Mn2PdO4 [C2/m, monoclinic]; ML-r2SCAN+rVV10; energy of the lowest non-ferromagnetic order relative to the ferromagnetic state -32 meV per magnetic atom
Sr6CS2 [Fm-3m]; ML-r2SCAN+rVV10; net spin moment 0.011 μB/atom